Machine-learning estimates, not calculations

When Sc(0001) on an orthorhombic perovskite-structured SrHfO3(001) substrate is calculated with estimated r2SCAN+rVV10 (remark: this method failed a lab check: a work of adhesion's change between two substrates), the W_sep is 2.17 J/m2.

When chalcopyrite MgGeP2(110) covered by monoclinic Ag2SiS3(001) is calculated with estimated r2SCAN+rVV10, the W_sep is 0.55 J/m2.

We ran estimated r2SCAN+rVV10 on Fm-3m Rh2P(111) on P-6m2 WN(0001) and found that its W_sep is 4.07 J/m2.

When P21/c NdSe2(100) on I-42d AgAlSe2(110) is calculated with estimated r2SCAN+rVV10, the W_sep is 0.57 J/m2.

We ran estimated r2SCAN+rVV10 on hexagonal Ru(10-10) covered by hexagonal Nb2GaC(0001) and found that its W_sep is 5.94 J/m2.

When defect chalcopyrite ZnIn2Te4(001) covered by cubic TaN(100) is calculated with estimated r2SCAN+rVV10 (remark: this method failed a lab check: work of separation), the W_sep is 1.33 J/m2.

When orthorhombic P(010) covered by cubic CaO(100) is calculated with estimated r2SCAN+rVV10, the W_sep is 0.44 J/m2.

We ran estimated r2SCAN+rVV10 on I4/mcm Cr5B3(001) on Pm-3m FeNi3(100) and found that its W_sep is 6.5 J/m2.

We ran estimated r2SCAN+rVV10 on α-W(100) covered by marcasite-type NiSb2(010) and found that its W_sep is 3.15 J/m2.

When cubic Laves phase ZrW2(111) covered by hexagonal V2AlC(0001) is calculated with estimated r2SCAN+rVV10, the W_sep is 5.54 J/m2.

When I4/mmm TiAl3(112) on I4/mcm CuAl2(110) is calculated with estimated r2SCAN+rVV10, the W_sep is 2.56 J/m2.

We ran estimated r2SCAN+rVV10 on tetragonal TaTe4(100) covered by cubic TiC(100) and found that its W_sep is 0.54 J/m2.

We ran estimated r2SCAN+rVV10 on orthorhombic Sb2Se3(100) covered by orthorhombic PdSe2(001) and found that its W_sep is 0.29 J/m2.

When La(111) on MoSi2(110) (molybdenum disilicide structure) is calculated with estimated r2SCAN+rVV10 (remark: this method has passed no lab check, and failed one on pairs that react), the W_sep is 2.71 J/m2.

We ran estimated r2SCAN+rVV10 on orthorhombic TlI(010) covered by hexagonal Nb2GaC(0001) (remark: this method failed a lab check: work of separation) and found that its W_sep is 1.22 J/m2.

We ran estimated r2SCAN+rVV10 on tetragonal ZnF2(100) covered by tetragonal YPO4(110) and found that its W_sep is 1.91 J/m2.